Surrogate-model predictions (not simulated directly).

Calculations on Li6Er(BO3)3 (P21/c) with ML-DFT-r2SCAN yield an electronic permittivity of 2.7.